Estimates, from a fitted model

# ML-estimated bulk modulus B [GPa]; ML-estimated Young modulus [GPa]; ML-estimated thermal conductivity λ [W/(m K)]; ML-estimated maximum zone-centre phonon frequency [cm⁻¹]
Ho2W5 | 180 200 21 266
LiSi2Ag2 | 83 90 51 476
Lu(Se2Si)2 | 35.1 48 1.8 490
Cs6In4O9 | 50 53 1.6 568
tetragonal O2Ti0.51V0.49 (space group P42/mnm) | 207 270 3.8 808
BaSr(CO3)2 | 54 66 1.3 1536
CoFeAsF | 110 110 5.4 378
tetragonal CsN2.7O0.3 (space group I4/mcm) | 16.3 17 0.8 2148
S3I2O14 | 23.1 36 1.7 1270
Bi2Zr2S7 | 39.9 53 1.2 352
Na0.8Li0.2 | 7.5 5.5 90 221
As2Fe3O8 | 84 90 3.3 898
LiRu0.6Cr0.4F6 | 22.4 37 1.7 732
cubic CaTi4Cd3O12 (space group Im-3) | 191 230 2.2 774
PrPdPt | 131 130 18 208
Rb3ScF6 | 33.3 40 1.3 482